Machine-learning estimates, not calculations

zinc-blende InP, F_i defect next to W occupying one In site / estimated HSE06 / complex binding energy, W_In(+3) + F_i(-1) → W_In–F_i(+2) 1.1 eV
diamond cubic Si in Fd-3m, nearest-neighbor pair of Se replacing a Si atom and substitutional Be on the Si sublattice / surrogate HSE06 / binding energy for Be_Si(-2) + Se_Si(+2) → Be_Si–Se_Si(0) 2.11 eV
rhombohedral LaAlO3, Fe_int [+2] / estimated r2SCAN / diffusion barrier 1.91 eV
o-HfO2 in Pca21, Y on Hf's site next to interstitial Fe / ML-predicted HSE06 / binding energy (positive if they attract) (Y_Hf(-1) + Fe_i(+2) → Y_Hf–Fe_i(+1)) 0.54 eV
monoclinic ZrO2 in P21/c, complex of a single Ag atom replacing Zr and the Ti-on-Zr substitution at nearest-neighbour separation / ML-HSE06 / pair binding energy at total charge +2 0.18 eV
hexagonal BN, 1NN complex of the W_B substitutional defect with Cd substituting for B / ML-predicted HSE06 / pair binding energy for a Fermi level at mid-gap 1.39 eV
wurtzite GaN in P63mc, interstitial N atom in the first coordination shell of a vacancy on the Ga sublattice / estimated HSE06 / reaction energy gain for v_Ga(-2) + N_i(+1) → v_Ga–N_i(-1) 3.82 eV
cubic In2O3, Mo in place of one In atom beside Li in place of one In atom / estimated HSE06 / stabilization energy of the pair in Li_In(-2) + Mo_In(+2) → Li_In–Mo_In(0) 1.83 eV
4H-SiC, Mg_Si-S_C pair / ML-HSE06 / binding energy of the +1 complex 1.86 eV
θ-Al2O3 in C2/m, Be_i-H_i pair / surrogate HSE06 (remark: shallow levels aren't counted) / transition level below conduction band (+1/-1) 0.67 eV
ZnTe, +3 state of As_i, zinc-blende / surrogate HSE06 / migration energy 1.24 eV
bixbyite Sc2O3, Sb on the Sc sublattice and W on the Sc sublattice on neighbouring sites / ML-HSE06 (remark: shallow levels aren't counted) / E(+4/+3) − E_VBM 2.53 eV
wurtzite AlN, Ti-on-Al substitution immediately neighbouring a single Sn atom replacing Al / ML-HSE06 (remark: shallow levels aren't counted) / +1/0 transition level relative to the CBM (downward) 1.46 eV
crystalline InGaZnO4, with Ga and Zn ordered in rows, Ta on Zn's site next to W on In's site / ML-HSE06 / binding energy (positive if they attract) (Fermi level at mid-gap) -1.93 eV
bixbyite Y2O3, carbon in place of one oxygen atom paired with a nitrogen interstitial / ML-HSE06 (remark: shallow levels aren't counted) / transition level below conduction band (+3/+1) 2.58 eV
α-quartz SiO2, complex of C replacing an O atom and a vacancy on the Si site / surrogate HSE06 (remark: shallow levels aren't counted) / 0/-1 level relative to the VBM 4.58 eV